* Y3BiP3 (space group P21/c): ML-r2SCAN+rVV10 (remark: without LO-TO splitting) highest phonon wavenumber at q = 0 (without LO–TO splitting) 342 cm^-1
* Gd3Sc3Ga3AuO15 (space group I-4): ML-DFT-HSE06 (remark: without LO-TO splitting) highest phonon wavenumber at q = 0 (without LO–TO splitting) 717 cm^-1
* Na3Sc3Se2S4 (space group Pna21): ML-DFT-r2SCAN (remark: without LO-TO splitting) highest phonon wavenumber at q = 0 (without LO–TO splitting) 351 cm^-1
* SrAl8P4 (space group I4/m): ML-DFT-r2SCAN (remark: without LO-TO splitting) highest phonon wavenumber at q = 0 (without LO–TO splitting) 433 cm^-1
* Bi2Se2S (space group P-3m1): ML-DFT-r2SCAN (remark: without LO-TO splitting) highest phonon wavenumber at q = 0 (without LO–TO splitting) 218 cm^-1
* La24Sb2O41 (space group P222): ML-DFT-r2SCAN (remark: without LO-TO splitting) highest phonon wavenumber at q = 0 (without LO–TO splitting) 624 cm^-1
* BaCa2(TaO4)2 (space group R-3): ML-DFT-r2SCAN (remark: without LO-TO splitting) highest phonon wavenumber at q = 0 (without LO–TO splitting) 854 cm^-1
* BiIn3Te6 (space group P-31c): ML-r2SCAN+rVV10 (remark: without LO-TO splitting) highest phonon wavenumber at q = 0 (without LO–TO splitting) 186 cm^-1
* Zr9Mo4Co (space group P-4m2): ML-DFT-r2SCAN (remark: without LO-TO splitting) highest phonon wavenumber at q = 0 (without LO–TO splitting) 247 cm^-1
* Cu2In2SnS5 (space group P1): ML-DFT-r2SCAN (remark: without LO-TO splitting) highest phonon wavenumber at q = 0 (without LO–TO splitting) 327 cm^-1
* ZnLaGaSe4 (space group I-4): ML-r2SCAN+rVV10 (remark: without LO-TO splitting) highest phonon wavenumber at q = 0 (without LO–TO splitting) 249 cm^-1
* Si10Mo3W2O35 (space group P6_3/mmc): ML-r2SCAN+rVV10 (remark: without LO-TO splitting) highest phonon wavenumber at q = 0 (without LO–TO splitting) 1253 cm^-1